Surrogate-model predictions

Ti (10-11) (P6₃/mmc) on top of YRh₂ (100) (Fd-3m) by estimated r2SCAN+rVV10 => work of separation W_sep 4.46 J m⁻²